Within ML-r2SCAN, C15 Os8 Ru16 (Fmmm) is found to have a Drude plasma energy ħΩ_p of 4.2 eV.

Within ML-r2SCAN, Pd1 S2 Te3 Y6 (C2/m) is found to have a Drude plasma energy ħΩ_p of 2.2 eV.